Estimates for ideal, clean interfaces

Formula; Functional; Remark; Interfacial work of separation [J m-2]
Ni (111) coating on Sr2TiO4 (001); surrogate r2SCAN+rVV10; this method failed a lab check: a work of adhesion's change between two substrates; 1.2
I4/mmm Gd2BiO2(001) on Fm-3m Pt(100); surrogate r2SCAN+rVV10; -; 4.2
Fm-3m PbTe (100)/C2/c GdNbO4 (110); surrogate r2SCAN+rVV10; -; 0.6
Fd-3m LaRh2 (110)/Ia-3 Ho2O3 (110); surrogate r2SCAN+rVV10; this method failed a lab check: work of separation; 1.8
F-43m GaN(110) on P-4m2 InGaSb2(112) [zincblende (110)]; surrogate r2SCAN+rVV10; -; 1.1
CuPd(110) on B-ended HfB2(0001) (aluminium diboride structure); surrogate r2SCAN+rVV10; this method has passed no lab check, and failed one on pairs that react; 4.1
Pbam Bi2Al4O9(010) on F-43m GaAs(110); surrogate r2SCAN+rVV10; -; 0.5
P63/mmc Be (10-11)/Pm-3m TmTl (111); surrogate r2SCAN+rVV10; -; 2.2
R-3m B (10-11)/P-3m1 CaMg2As2 (0001); surrogate r2SCAN+rVV10; -; 1.6
P63/mmc CuAlO2 (10-10)/Fd-3m MgAl2O4 (100); surrogate r2SCAN+rVV10; -; 1.6
P3121 GeO2 (10-10)/P42/mnm ZnF2 (110); surrogate r2SCAN+rVV10; -; 1.6
P4/nmm LaSF (001)/Fd-3m MgAl2O4 (100); surrogate r2SCAN+rVV10; -; 2
P3121 IrGe4 (10-11)/Fd-3m LaMg2 (100); surrogate r2SCAN+rVV10; -; 2.6
P-3m1 SrZn2P2 (0001)/Fm-3m RbBr (100); surrogate r2SCAN+rVV10; -; 0.4
I4/mmm Gd2BiO2 (001)/P42/mnm IrO2 (101); surrogate r2SCAN+rVV10; -; 4.2
F-43m AlAs (100)/F-43m InP (100); surrogate r2SCAN+rVV10; -; 2.3